Estimates for ideal, clean interfaces

Co₂FeSi(110)/rhombohedral MoS₂(0001) junction by surrogate r²SCAN+rVV10 (remark: this method failed a lab check: work of separation) => interface separation energy 1.01 J/m²
Na₂S(111)/BaAl₂O₄(0001) junction by surrogate r²SCAN+rVV10 => interface separation energy 1.17 J/m²
Mo₂N(001)/Ta(110) junction by surrogate r²SCAN+rVV10 => interface separation energy 4.6 J/m²
hexagonal NbN(101̄0)/HgIn(112̄0) junction by surrogate r²SCAN+rVV10 => interface separation energy 0.95 J/m²